Estimated by a model fitted to DFT

estimated r2SCAN+rVV10 predicts that the YCu5(0001)/Ni(110) interface has a work per unit area to separate the interface into two free surfaces of 3.97 J m-2.
estimated r2SCAN+rVV10 gives P-3m1 PtTe2(0001) on P6222 TaGe2(10-10) a work per unit area to separate the interface into two free surfaces of 1.32 J m-2.
estimated r2SCAN+rVV10 gives the TiGa3(112)/Pd4Se(001) interface a work per unit area to separate the interface into two free surfaces of 3.78 J m-2.
estimated r2SCAN+rVV10 gives the NiSi(001)/orthorhombic BiVO4(010) interface (remark: this method failed a lab check: work of separation) a work per unit area to separate the interface into two free surfaces of 1.5 J m-2.
estimated r2SCAN+rVV10 predicts that the HfTe2(0001)/Al(100) interface has a work per unit area to separate the interface into two free surfaces of 0.43 J m-2.
estimated r2SCAN+rVV10 gives the MgMoN2(10-10)/CaAl4O7(100) interface a work per unit area to separate the interface into two free surfaces of 1.16 J m-2.
estimated r2SCAN+rVV10 predicts that the TiRu(110)/CuAlSe2(101) interface (remark: this method failed a lab check: work of separation) has a work per unit area to separate the interface into two free surfaces of 2.04 J m-2.
estimated r2SCAN+rVV10 gives the TaN(10-10) (P-6m2)/VTc(111) interface a work per unit area to separate the interface into two free surfaces of 3.24 J m-2.
estimated r2SCAN+rVV10 gives I41md NbP(001) on I4/mcm Ba3TiS5(001) (remark: this method failed a lab check: work of separation) a work per unit area to separate the interface into two free surfaces of 1.25 J m-2.
estimated r2SCAN+rVV10 predicts that the KSmS2(0001)/Bi2O2Te(112) interface has a work per unit area to separate the interface into two free surfaces of 0.46 J m-2.
estimated r2SCAN+rVV10 gives Pm-3m ScAl3(111) on I41/amd BaCu2O2(100) (remark: this method failed a lab check: work of separation) a work per unit area to separate the interface into two free surfaces of 1.61 J m-2.
estimated r2SCAN+rVV10 predicts that Cmcm CrB(111) on Fm-3m LiI(110) (remark: this method failed a lab check: work of separation) has a work per unit area to separate the interface into two free surfaces of 0.51 J m-2.